The numbers that follow are not calculations or measurements: all are machine-learned estimates of what the specified method would give. Some random noise has been added.

This section concerns cobalt at an interstitial site at the buried interface of Tl (hcp)-covered Si (001) (remark: an idealized interface), whose interfacial dopant segregation energy in surrogate r2SCAN is -1.1 eV.
Density functional theory with surrogate r2SCAN puts the segregation energy (energy change on moving the dopant from inside the semiconductor to its most stable interface site) for the Li_i defect at the Ge (001) face beneath a layer of CaSi (remark: an idealized interface) at -0.45 eV.
For the best-site segregation energy for a single sulfur atom replacing Si at the SiGe (001) face beneath a layer of Sc (hcp) (remark: an idealized interface), the surrogate r2SCAN value is about -2.7 eV.
With the surrogate r2SCAN functional, the segregation energy (minimum dopant energy over interface sites minus its energy within the semiconductor) for phosphorus occupying one Ge site at the plane of contact between CaGe and Ge (110) (remark: an idealized interface) works out to -1.3 eV.
With the surrogate r2SCAN functional, the interface segregation energy for an interstitial hydrogen atom at the HfN (rock salt)/Si (110) interface (remark: an idealized interface) works out to about -1.6 eV.
The surrogate r2SCAN number for the best-site segregation energy of the Zr_i defect where NbCr2 meets Si (111) (remark: an idealized interface) is -2.8 eV.
If you need the segregation energy for fluorine at an interstitial site at the SiGe (110) face beneath a layer of HfSi (remark: an idealized interface), surrogate r2SCAN gives -1.5 eV.
Next is interstitial niobium at the boundary between Si (001) and a film of LaB6 (remark: an idealized interface), where surrogate r2SCAN puts the best-site segregation energy at about -1.86 eV.
The bulk-to-interface segregation energy for substitutional silicon on the Ge site at the junction of Zr2Si and Ge (001) (remark: an idealized interface), according to surrogate r2SCAN, is about -0.3 eV.
The best-site segregation energy that surrogate r2SCAN assigns to a single iron interstitial at the interface of Hf0.7Al0.3O1.59N0.18 on SiGe (001) (remark: an idealized interface; a learned potential made the glass) is -0.1 eV.
